Properties predicted by machine learning for possibly hypothetical materials

formula, theory, remark, result
melt-quenched amorphous hafnium yttrium oxide (Hf0.83Y0.17O1.915), ML-r²SCAN with HSE06's shift, a learned potential made the glass; this method failed a lab check, estimated Tauc gap 5.49 eV
crystalline MoTaN2/SiO2 interface, ML-r2SCAN, a learned potential made the glass, unrelaxed work of separation 0.70 J/m²